Machine-learning estimates, not calculations

Q: What does surrogate r2SCAN+rVV10 give for K2PdCl6(100) with a Ni(100) overlayer (remark: this method failed a lab check: work of separation)?
A: The work of separation is 0.7 J/m2.

Q: What does surrogate r2SCAN+rVV10 give for Cu2O(110) with a VB(010) overlayer (remark: this method failed a lab check: work of separation)?
A: The work of separation is 3.78 J/m2.

Task: estimate the surrogate r2SCAN+rVV10 result for TiSe2(0001) with a Zr2Ni(110) overlayer.
Answer: work of separation 2.44 J/m2

Task: estimate the surrogate r2SCAN+rVV10 result for Fd-3m MgCu2(100) on Fd-3m LuRh2(100).
Answer: work of separation 3.33 J/m2

Q: What does surrogate r2SCAN+rVV10 give for SrGeO3(11-1) with a TmMg(100) overlayer (remark: this method failed a lab check: work of separation)?
A: The work of separation is 1.95 J/m2.

Task: estimate the surrogate r2SCAN+rVV10 result for Ti9Se2(010) with a Sc3InN(110) overlayer.
Answer: work of separation 1.86 J/m2

Q: What does surrogate r2SCAN+rVV10 give for PtGe2(010) with a Pt2B(10-10) overlayer?
A: The work of separation is 2.33 J/m2.

Q: What does surrogate r2SCAN+rVV10 give for Cu2CdSnTe4(101) with a ZrRu(110) overlayer (remark: this method failed a lab check: work of separation)?
A: The work of separation is 2.42 J/m2.